Estimates, from a fitted model

Columns: ML-estimated Hill shear modulus [gigapascals]; ML-estimated thermal conductivity [W/(m K)]; ML-estimated volume per atom [Å³]
Ca2ZrSiO6 (Fm-3m, cubic): 110 4.45 11.11
lead(IV) iodide (Pa-3, cubic): 5.7 0.446 43.9
Na3ScZnF8: 26 1.59 12.65
Li0.3K0.7F: 20 3.43 15.83
RhSi2: 49 42.1 14.69
NbVNi (Im-3m, cubic): 68 11.9 14.27
Cd3In2(SiO4)3: 61 3.74 11.63
KB5.103N0.567 (Pm-3m, cubic): 100 16.7 10.40
BaSm2Al2O7: 100 3.16 12.22
Sm2SrY2O7: 70 1.74 14.79
BaN13: 7.8 1.62 15.13
BaS0.75Se0.25O4: 22 1.85 14.81
ZrMn2Pd6: 68 31.5 15.35
Zr2PtC: 80 17.3 15.90
Mg3Sb1.98Te0.02 (P-3m1, trigonal): 15 1.62 26.3
TiZnNi2P2: 73 2.93 12.99